# Estimates from a network trained on simulations (not simulated directly)

* a-In$_{0.6}$Ca$_{0.4}$O$_{1.3}$ on a 4H-SiC substrate: ML-r2SCAN with hybrid band edges (remark: a learned potential made the glass; this method failed a lab check) electron barrier from 4H-SiC into In$_{0.6}$Ca$_{0.4}$O$_{1.3}$ -1.85 eV
* a-Ti$_{0.8}$Mg$_{0.2}$O$_{1.8}$ on an InGaAs$_{2}$ substrate: ML-r2SCAN with hybrid band edges (remark: a learned potential made the glass; this method failed a lab check) electron barrier from InGaAs$_{2}$ into Ti$_{0.8}$Mg$_{0.2}$O$_{1.8}$ 1.60 eV
* a-CaO on a 4H-SiC substrate: ML-r2SCAN with hybrid band edges (remark: a learned potential made the glass; this method failed a lab check) electron barrier from 4H-SiC into CaO -0.60 eV
* amorphous Al0.6Zr0.4O1.7 on Si: ML-r2SCAN with hybrid band edges (remark: a learned potential made the glass; this method failed a lab check) electron barrier from Si into Al$_{0.6}$Zr$_{0.4}$O$_{1.7}$ 1.43 eV
* a-Ta$_{0.9}$Hf$_{0.1}$O$_{2.45}$ on a single-layer MoSe$_{2}$ substrate: ML-r2SCAN with hybrid band edges (remark: a learned potential made the glass; this method failed a lab check) electron barrier from MoSe$_{2}$ into Ta$_{0.9}$Hf$_{0.1}$O$_{2.45}$ 0.71 eV
* a-Zr$_{0.9}$Ta$_{0.1}$O$_{2.05}$ on a GaN substrate: ML-r2SCAN with hybrid band edges (remark: a learned potential made the glass; this method failed a lab check) electron barrier from GaN into Zr$_{0.9}$Ta$_{0.1}$O$_{2.05}$ 1.30 eV
* a-B$_{0.8}$Mg$_{0.2}$O$_{1.4}$ on a Ga$_{2}$AsP substrate: ML-r2SCAN with hybrid band edges (remark: a learned potential made the glass; this method failed a lab check) electron barrier from Ga$_{2}$AsP into B$_{0.8}$Mg$_{0.2}$O$_{1.4}$ 3.38 eV
* a-NdO$_{1.29}$N$_{0.14}$ on a GaAs substrate: ML-r2SCAN with hybrid band edges, after melting in r2SCAN (remark: this method failed a lab check; 4f levels left out) electron barrier from GaAs into Nd$_{1}$O$_{1.29}$N$_{0.14}$ 1.46 eV